formula & symmetry & system & method & remark & transition level ε(+/0) measured from the VBM [eV] \\
\hline
SrTi₂O₅ & Cmcm, No. 63 & titanium vacancy & ML-r²SCAN with HSE06 band edges & further charges may be stable & 1.1 \\
MgZn₃O₄ & Cm, No. 8 & oxygen interstitial & ML-r²SCAN with HSE06 band edges & further charges may be stable & 0.7 \\
Ba2LuGaO5 & Imma & Ga vacancy & ML-r²SCAN with HSE06 band edges & further charges may be stable & 0.8 \\
V2O3(SeO4)2 & C2/c & S on O's site & ML-r²SCAN with HSE06 band edges & further charges may be stable & 2.4 \\
SrSnAs₂ & Fdd2, No. 43 & arsenic vacancy & ML-r²SCAN with HSE06 band edges & further charges may be stable & 0.6 \\
Ba₂ZnN₂ & I4/mmm, No. 139 & strontium incorporated on the barium sublattice & ML-HSE06 & further charges may be stable & 0.0 \\
Mg2TeSe & Cm & Br on Te's site & ML-DD-RSH-CAM & further charges may be stable & 3.5 \\
Sr3Ca6Cd3SbP7 & Cm & interstitial Cd & ML-r²SCAN+rVV10 with HSE06 band edges & further charges may be stable & 1.0 \\
MgZnSe₂ & P3m1, No. 156 & cobalt incorporated on the zinc sublattice & ML-r²SCAN+rVV10 with HSE06 band edges & further charges may be stable & 0.2 \\
Ca₃HfZr₂N₆ & C2/m, No. 12 & tantalum incorporated on the zirconium sublattice & ML-HSE06 & further charges may be stable & 1.4 \\
In₄GeO₈ & C2/m, No. 12 & magnesium incorporated on the indium sublattice & ML-HSE06 & further charges may be stable & 0.3 \\
columbite-type NiNb₂O₆ & - & oxygen interstitial & ML-r²SCAN with HSE06 band edges & further charges may be stable & 1.3 \\